# Learned estimates of DFT results

Zr-Mo-Cd compound Zr$_2$MoCd (Fm$\bar{3}$m); ML-DFT-r2SCAN; unscreened plasma frequency: 4.54 eV
ZrMoSb4 (Cm); ML-DFT-r2SCAN; unscreened plasma frequency: 0.72 eV
Ni$_2$GeSbPd$_2$ (Cm); ML-DFT-r2SCAN; unscreened plasma frequency: 4.81 eV
Pt-Cu-Cr compound Pt$_2$CuCr$_6$ (C2); ML-DFT-r2SCAN; unscreened plasma frequency: 1.83 eV
La-Ga compound LaGa$_5$ (I4/mmm); ML-DFT-r2SCAN; unscreened plasma frequency: 4.49 eV
Pd-Mg-Al compound Pd$_5$Mg$_2$Al (Pbam); ML-DFT-r2SCAN; unscreened plasma frequency: 4.36 eV
Nb-Mn-Ru compound NbMnRu$_2$ (Fm$\bar{3}$m); ML-DFT-r2SCAN; unscreened plasma frequency: 4.00 eV
Hf3Ni2CuMg3 (P-62m); ML-DFT-r2SCAN; unscreened plasma frequency: 3.54 eV